Estimates, from a fitted model

# ML-estimated elastic modulus [GPa]; ML-estimated formation enthalpy [eV/atom]; ML-estimated bulk modulus K [GPa]
Y2Zr2O7, 230 -3.84 167
LaNi4Sb12, 120 -0.32 86
TiCa3O5, 150 -3.37 105
Hf3Fe3VW2, 200 -0.20 186
Fe1.86Ru0.14P, 240 -0.47 179
TiGe, 200 -0.68 135
Hf0.56Nb0.44B2, 558 -0.95 264
La0.88Nd0.12, 38 -0.05 27.9
Tm5Gd3Ni16P12, 200 -1.06 152
LaNi4.31Cd0.69, 130 -0.27 120
AlCo2SbN, 180 -0.35 147
BeO5Ti2, 240 -3.21 175
HHf4InN4, 240 -1.42 183
FeSn0.94In0.06, 140 -0.05 91
Fe1.08Rh0.92, 190 -0.15 195
Mo3PtN, 320 -0.29 314
Fe2.93Ge1.07N0.95, 230 -0.14 191
V3.11Ge0.89, 180 -0.34 173
Ti2FeGe, 190 -0.53 147
BiH2, 24 0.20 17.5
TiZrCS, 280 -1.43 178
Ti2.9Zr0.1SiC2 (P63/mmc), 340 -0.91 183
Gd2Si2S7, 61 -1.56 52
Ca3V4BaO14, 80 -2.92 62